Output of a DFT surrogate for materials that may not exist (not first-principles results):

Calculations on hexagonal Sr(BF$_{4}$)$_{2}$ (strontium tetrafluoroborate) (P6$_{3}$/m) with ML-r²SCAN yield a conduction-band effective mass of 0.66 m₀. Calculations on CuF (Cmcm) with ML-r²SCAN+U+rVV10 yield a conduction-band effective mass of 0.71 m₀. With ML-r²SCAN+U, we obtain for triclinic Na$_{12}$Cr$_{4}$AgRu$_{2}$F$_{26}$ (P-1) a conduction-band effective mass of 11.4 m₀. Calculations on triclinic C$_{9}$H$_{7}$N$_{5}$ (P-1) with ML-r²SCAN+rVV10 yield a conduction-band effective mass of 6.1 m₀. With ML-r²SCAN+rVV10, we obtain for triclinic C$_{14}$H$_{7}$NaO$_{8}$ (P-1) a conduction-band effective mass of 6.0 m₀. Calculations on tetragonal CrSnIrO$_{6}$ (P4$_{2}$nm) with ML-r²SCAN+U yield a conduction-band effective mass of 2.33 m₀. Calculations on GeSb2O7 (P42/m) with ML-r²SCAN+rVV10 yield a conduction-band effective mass of 0.28 m₀. Calculations on C2H5NS (P21/c) with ML-r²SCAN yield a conduction-band effective mass of 2.26 m₀. Calculations on triclinic Zr$_{3}$Ga$_{4}$P$_{6}$Se$_{20}$S$_{4}$ (P-1) with ML-r²SCAN yield a conduction-band effective mass of 2.29 m₀. Calculations on triclinic RbLiInO$_{3}$·2H$_{2}$O (P1) with ML-r²SCAN yield a conduction-band effective mass of 0.54 m₀. Calculations on monoclinic MgMnMo$_{2}$N$_{4}$ (P2/c) with ML-r²SCAN yield a conduction-band effective mass of 1.46 m₀. With ML-r²SCAN+rVV10, we obtain for Tl6Fe5NiCl20 (P-42m) a conduction-band effective mass of 14.6 m₀. Calculations on orthorhombic Sc$_{6}$CuAgS$_{10}$ (Cmmm) with ML-r²SCAN yield a conduction-band effective mass of 0.80 m₀. With ML-r²SCAN+rVV10, we obtain for K5AuCl4 (I4/mmm) a conduction-band effective mass of 0.58 m₀. Calculations on monoclinic YSiO$_{4}$ (P2$_{1}$/c) with ML-r²SCAN yield a conduction-band effective mass of 4.4 m₀. With ML-r²SCAN+U, we obtain for CoRuF6 (R-3) a conduction-band effective mass of 21.6 m₀. Calculations on orthorhombic Ag$_{5}$(PO$_{4}$)F$_{2}$ (Amm2) with ML-r²SCAN yield a conduction-band effective mass of 0.49 m₀. With ML-r²SCAN+U, we obtain for CsSrCl3 (Pm-3m) a conduction-band effective mass of 0.39 m₀. With ML-r²SCAN+rVV10, we obtain for C14H17BrN2O3 (P-1) a conduction-band effective mass of 7.4 m₀. With ML-r²SCAN+rVV10, we obtain for FrNa2TaTe4 (P-1) a conduction-band effective mass of 1.59 m₀. With ML-r²SCAN, we obtain for cubic In$_{3}$Au$_{5}$O$_{12}$ (Ia-3d) a conduction-band effective mass of 0.81 m₀. Calculations on tetragonal CsK$_{2}$ZnH$_{5}$ (I4/mcm) with ML-r²SCAN yield a conduction-band effective mass of 0.69 m₀. Calculations on monoclinic ScSeCl (C2/m) with ML-r²SCAN+rVV10 yield a conduction-band effective mass of 1.13 m₀. With ML-r²SCAN+rVV10, we obtain for triclinic Si$_{9}$H$_{9}$ClN$_{4}$O (P-1) a conduction-band effective mass of 2.37 m₀.